Output of a DFT surrogate for known or invented materials:

At the ML-r2SCAN+rVV10 with HSE06 band edges level, the tetragonal Sr₂ZnN₂(001)/cubic Ca₃BiN(110) heterojunction shows a valence offset (film less substrate) of -1.3 eV.

According to ML-r2SCAN with HSE06 band edges, the point defect Mg_{Y} in GeOS₇Y₃ in P6₃ (remark: further charges may be stable) has a transition level above valence band (0/-1) of 0.7 eV.